Estimated by a model fitted to DFT

HfO2 [Pca21], Ba on Hf's site next to Mg on Hf's site by ML-predicted HSE06 -> binding energy (Fermi level at the host's own trapped hole's level) 0.97 eV
diamond cubic Si [Fd-3m], Sn_Si-Fe_i pair by surrogate HSE06 -> binding energy for E_F pinned at the conduction band's bottom -0.01 eV
α-Al2O3, complex of a single La atom replacing Al and the K interstitial at nearest-neighbour separation by surrogate HSE06 (remark: shallow levels aren't counted) -> thermodynamic charge transition level (+3/+2) from the valence band 0.08 eV
4H-SiC, Al on Si's site next to interstitial Na by ML-estimated HSE06 -> fixed-charge binding energy (q = 0) 0.63 eV